Estimates, from a fitted model

For each compound: ML-estimated bulk modulus B [GPa]; ML-estimated volume per atom V₀ [Å³]; ML-estimated Debye temperature θ_D [K]
Al1.94Mn0.06O3: 234, 8.85, 956
Mn2Zn4Zr (Fd-3m): 104, 15.29, 363
ScAlP: 90, 17.71, 498
SiGe2C: 128, 15.67, 561
MgP0.1As0.9: 55, 21.5, 326
Fe1.35Mg0.65GeO4 (Fd-3m): 183, 10.38, 576
AlSb2: 50.1, 26.9, 246
CsPdGaF6: 42.7, 16.04, 265
GaNi3B: 193, 10.37, 380
TmVGe3: 106, 17.68, 341
Mg0.93Fe0.07O: 165, 9.47, 878
Cs3PdCl5: 12.1, 36.1, 126
YbH2BrO2: 55, 12.51, 301
Ti2InSi: 116, 17.14, 407
rhenium(III) oxide (Re2O3): 258, 10.79, 426
SrNi2I6O18: 39.3, 14.92, 264